| compound | symmetry | case | method | remark | result |
|---|---|---|---|---|---|
| C<sub>11</sub>H<sub>8</sub>BrV<sub>3</sub>O | P-1, no. 2 | - | ML-r²SCAN+rVV10 | - | estimated energy gap 1.3 eV |
| C7H14INaO6 | C2221 | neutral I vacancy, I-rich | ML-DFT-r2SCAN | - | formation energy 2.9 eV |
| Mg<sub>3</sub>ScIn<sub>13</sub>AgAu<sub>4</sub> | P1, no. 1 | - | ML-DFT-r2SCAN | - | estimated energy gap 0.0 eV |
| ordered In<sub>0.5</sub>Al<sub>0.5</sub>WO<sub>4</sub> | P-3m1, no. 164 | - | ML-r²SCAN+U | - | hole eff. mass 4 m_0 |
| Cs<sub>18</sub>TiPtBr<sub>12</sub>O<sub>6</sub> | R-3, no. 148 | - | ML-r²SCAN+rVV10 | - | shear modulus G 7 GPa |
| MoCr<sub>5</sub>Ir<sub>6</sub> | Immm, no. 71 | - | ML-DFT-r2SCAN | - | intraband plasma frequency 3.8 eV |
| Cu<sub>2</sub>SiO<sub>3</sub> | Cc, no. 9 | Al<sub>Si</sub> | ML-r²SCAN with HSE06 band edges | further charges may be stable | (-/0) level relative to the valence band maximum 0.9 eV |
| Ag<sub>2</sub>Ni<sub>2</sub>Ge | Fdd2, no. 43 | - | ML-DFT-r2SCAN | - | shear modulus G 35 GPa |
| Rb<sub>2</sub>Mn<sub>3</sub>OF<sub>9</sub> | P6<sub>2</sub>22, no. 180 | - | ML-r²SCAN+U | - | shear modulus G 27 GPa |
| V<sub>6</sub>Mn<sub>5</sub>Ru | Immm, no. 71 | - | ML-DFT-r2SCAN | - | estimated energy gap 0.0 eV |
| Lu<sub>2</sub>SnO<sub>5</sub> | P2<sub>1</sub>/c, no. 14 | - | ML-DFT-r2SCAN | - | bulk modulus K 150 GPa |
| KSb(FeO<sub>3</sub>)<sub>2</sub>(0001) slab | R-3, no. 148 | - | ML-DFT-r2SCAN | - | IP 3.9 eV |
| B<sub>2</sub>O<sub>3</sub>-Bi<sub>2</sub>O<sub>3</sub> glass (32 mol% Bi<sub>2</sub>O<sub>3</sub>, balance B<sub>2</sub>O<sub>3</sub>) | - | - | ML-r²SCAN+rVV10 | a learned potential made the glass | density 5.1 g cm⁻³ |
| rhombohedral YOF(0001) with a bcc W(110) overlayer | - | - | ML-r²SCAN+rVV10 | this method failed a lab check | separation work 0.6 J m-2 |
| Ba<sub>2</sub>LuH<sub>3</sub>O<sub>2</sub> | Cccm, no. 66 | - | ML-DFT-r2SCAN | - | static relative permittivity 15 |
| HfO<sub>2</sub>/Ta<sub>2</sub>O<sub>5</sub>/La<sub>2</sub>O<sub>3</sub>-doped Al<sub>2</sub>O<sub>3</sub> glass (7.7 mol% HfO<sub>2</sub>, 4.8 mol% Ta<sub>2</sub>O<sub>5</sub> and 1.9 mol% La<sub>2</sub>O<sub>3</sub>) | - | - | ML-r²SCAN+rVV10 | a learned potential made the glass | formation energy E<sub>f</sub> -3.3 eV per atom |
| Li<sub>2</sub>S<sub>2</sub>O<sub>5</sub>(10-1) slab | P2<sub>1</sub>, no. 4 | - | ML-DFT-r2SCAN | - | surface formation energy 0.2 J m-2 |
| MnCr<sub>4</sub>PIr | P4/mmm, no. 123 | - | ML-DFT-r2SCAN | - | resistivity ρ at 300 K 42 μΩ-cm |
| TlDy<sub>15</sub>O<sub>23</sub>(O<sub>2</sub>) | P1, no. 1 | - | ML-DFT-r2SCAN | - | bulk modulus K 152 GPa |
| YSbTeS<sub>2</sub>(02-21) slab | R-3m, no. 166 | - | ML-DFT-r2SCAN | - | r2SCAN-calculated hydrogen adsorption energy ΔE_H 0.5 eV |
| La<sub>2</sub>InSe | Cmcm, no. 63 | V<sub>Se</sub><sup>0</sup>, Se-rich limit | ML-r²SCAN+rVV10 | - | formation energy 5.1 eV |
| Pr<sub>2</sub>Nb<sub>2</sub>O<sub>7</sub>Cl<sub>2</sub> | C2/m, no. 12 | - | ML-DFT-r2SCAN | - | static relative permittivity 27 |
| stack with a mixed oxide of iron (75%) and aluminum (25%) between amorphous SiO<sub>2</sub> and amorphous HfO<sub>2</sub> | - | - | ML-DFT-r2SCAN | a learned potential made the glass; this method failed a lab check; the HfO2 is largely crystalline | change in threshold voltage -0.09 V |
| Ba<sub>2</sub>VF<sub>6</sub> | P2<sub>1</sub>/c, no. 14 | - | ML-DFT-HSE06 | - | estimated energy gap 3.8 eV |